Properties predicted by machine learning for known or invented materials (not simulated directly)

When amorphous HfO₂ with a largely disordered Al₃Ir metal gate is calculated with ML-r2SCAN (remark: a learned potential made the glass), the unrelaxed interfacial separation energy per unit area is 2.6 J m⁻².
When amorphous HfO₂ with a crystalline Nb₃Al metal gate, with 2 O/nm² at the interface is calculated with ML-r2SCAN (remark: a learned potential made the glass), the unrelaxed interfacial separation energy per unit area is 3.0 J m⁻².
We ran ML-r2SCAN on amorphous HfO₂ with a CdTi metal gate (remark: a learned potential made the glass) and found that its unrelaxed interfacial separation energy per unit area is 2.1 J m⁻².
We ran ML-r2SCAN on amorphous ZrO₂ with a largely disordered ReTl metal gate, with 7 O/nm² at the interface (remark: a learned potential made the glass) and found that its unrelaxed interfacial separation energy per unit area is 1.9 J m⁻².
When amorphous Al₂O₃ with an Au₃Mg metal gate, with 7 O/nm² at the interface is calculated with ML-r2SCAN (remark: a learned potential made the glass), the unrelaxed interfacial separation energy per unit area is 3.3 J m⁻².
We ran ML-r2SCAN on MgTa on amorphous HfO2 (remark: a learned potential made the glass) and found that its unrelaxed interfacial separation energy per unit area is 2.0 J m⁻².
We ran ML-r2SCAN on Au3Nb on amorphous HfSiO4 with 2 O/nm² between them (remark: a learned potential made the glass) and found that its unrelaxed interfacial separation energy per unit area is 1.1 J m⁻².
When amorphous HfSiO₄ with a Re₃N metal gate is calculated with ML-r2SCAN (remark: a learned potential made the glass), the unrelaxed interfacial separation energy per unit area is 1.3 J m⁻².
When amorphous Al₂O₃ with a Cd₃Hf metal gate is calculated with ML-r2SCAN (remark: a learned potential made the glass), the unrelaxed interfacial separation energy per unit area is 0.9 J m⁻².
When amorphous HfO₂ with a Mo₃Ti metal gate is calculated with ML-r2SCAN (remark: a learned potential made the glass), the unrelaxed interfacial separation energy per unit area is 3.1 J m⁻².
We ran ML-r2SCAN on amorphous Al₂O₃ with a Nb₃Mo metal gate (remark: a learned potential made the glass) and found that its unrelaxed interfacial separation energy per unit area is 2.7 J m⁻².
When amorphous ZrO₂ with a Hf₃Bi metal gate is calculated with ML-r2SCAN (remark: a learned potential made the glass), the unrelaxed interfacial separation energy per unit area is 2.6 J m⁻².
When amorphous Al₂O₃ with a Ga metal gate, with 4.5 O/nm² at the interface is calculated with ML-r2SCAN (remark: a learned potential made the glass), the unrelaxed interfacial separation energy per unit area is 2.3 J m⁻².
We ran ML-r2SCAN on Fe3Ir on amorphous ZrO2 (remark: a learned potential made the glass) and found that its unrelaxed interfacial separation energy per unit area is 2.3 J m⁻².
When amorphous Al₂O₃ with a crystalline Al₃Nb metal gate is calculated with ML-r2SCAN (remark: a learned potential made the glass), the unrelaxed interfacial separation energy per unit area is 1.7 J m⁻².
We ran ML-r2SCAN on amorphous ZrO₂ with a crystalline Hf₃TiC₄ metal gate, with 2 O/nm² at the interface (remark: a learned potential made the glass) and found that its unrelaxed interfacial separation energy per unit area is 4.6 J m⁻².
When amorphous Al₂O₃ with a crystalline RuLu metal gate, with 7 O/nm² at the interface is calculated with ML-r2SCAN (remark: a learned potential made the glass), the unrelaxed interfacial separation energy per unit area is 3.4 J m⁻².
When crystalline VN on amorphous HfO2 is calculated with ML-r2SCAN (remark: a learned potential made the glass), the unrelaxed interfacial separation energy per unit area is 1.8 J m⁻².
We ran ML-r2SCAN on crystalline ZrN on amorphous SiO2 (remark: a learned potential made the glass) and found that its unrelaxed interfacial separation energy per unit area is 1.4 J m⁻².
When amorphous SiO₂ with an IrTi metal gate is calculated with ML-r2SCAN (remark: a learned potential made the glass), the unrelaxed interfacial separation energy per unit area is 2.0 J m⁻².
We ran ML-r2SCAN on amorphous Al₂O₃ with a crystalline Al₃TaN₄ metal gate (remark: a learned potential made the glass) and found that its unrelaxed interfacial separation energy per unit area is 2.3 J m⁻².
When amorphous Al₂O₃ with a crystalline AuTi metal gate is calculated with ML-r2SCAN (remark: a learned potential made the glass), the unrelaxed interfacial separation energy per unit area is 2.6 J m⁻².
When Ag3Ni on amorphous Al2O3 is calculated with ML-r2SCAN (remark: a learned potential made the glass), the unrelaxed interfacial separation energy per unit area is 0.6 J m⁻².
When amorphous ZrO₂ with a Ta₃Ca metal gate is calculated with ML-r2SCAN (remark: a learned potential made the glass), the unrelaxed interfacial separation energy per unit area is 3.0 J m⁻².
When crystalline Hf3NbN4 on amorphous SiO2 is calculated with ML-r2SCAN (remark: a learned potential made the glass), the unrelaxed interfacial separation energy per unit area is 0.6 J m⁻².
We ran ML-r2SCAN on amorphous SiO₂ with a SbZr metal gate (remark: a learned potential made the glass) and found that its unrelaxed interfacial separation energy per unit area is 0.3 J m⁻².
We ran ML-r2SCAN on amorphous HfO₂ with a crystalline ReNbC₂ metal gate, with 7 O/nm² at the interface (remark: a learned potential made the glass) and found that its unrelaxed interfacial separation energy per unit area is 2.6 J m⁻².
We ran ML-r2SCAN on amorphous HfO₂ with a crystalline Ni₃Nb metal gate (remark: a learned potential made the glass) and found that its unrelaxed interfacial separation energy per unit area is 2.9 J m⁻².
When amorphous Al₂O₃ with a crystalline Zr₃ScN₄ metal gate, with 2 O/nm² at the interface is calculated with ML-r2SCAN (remark: a learned potential made the glass), the unrelaxed interfacial separation energy per unit area is 3.5 J m⁻².
When Al3Ir on amorphous Al2O3 is calculated with ML-r2SCAN (remark: a learned potential made the glass), the unrelaxed interfacial separation energy per unit area is 1.8 J m⁻².
We ran ML-r2SCAN on amorphous HfSiO₄ with a Be₃Ti metal gate (remark: a learned potential made the glass) and found that its unrelaxed interfacial separation energy per unit area is 2.5 J m⁻².
We ran ML-r2SCAN on amorphous ZrO₂ with a crystalline Ru₃Sr metal gate (remark: a learned potential made the glass) and found that its unrelaxed interfacial separation energy per unit area is 3.2 J m⁻².